Estimates, from a fitted model

Columns: ML-estimated energy gap [eV]; ML-estimated atomic volume [Å³]; ML-estimated bulk modulus K [GPa]; ML-estimated room-temperature thermal conductivity [W/(m K)]
BiEuMo2O9 is 3.1 14.67 75 1.9
Yb0.5Tm0.5ClO is 4.9 18.15 53 4.1
K9PtSb6Se26Sm3 is 1.4 30.1 22 0.57
CdIn4P4Se (space group R3m) is 1.3 25.9 64 7.6
In3Ni3PbTi3 is 0.15 17.58 120 2.9
P4NbAgS13 is 1.7 23.4 19 1.6
Cs2Hg2BBr9 is 3.1 35.1 12 0.28
CuEu2MnO6 (space group P21/c) is 1.3 11.23 160 3.4
RbCu0.08Au0.92I3 (space group I4/mmm) is 1.1 40.6 14 0.49
Hg0.95Cd0.05I2 is 2.6 40.2 13 0.48
AlCdKO3 is 3.9 14.66 80 3.2
(NH4)2CuI4 is 1.7 17.60 14 1.2
Rh0.6164Ge0.0536O2 is 1.1 12.46 69 6.0
Rb2LiNbSe4 is 2.4 31.9 16 0.8
AlTa4S8 is 0.34 18.52 110 2.8
Tb0.3Bi0.7PO4 is 4.2 13.29 78 1.7